Task: estimate the ML-r2SCAN result for Y₄SrSi₇N₂O₁₈ [P1̄].
Answer: m*_pol (electron) 0.85 m_0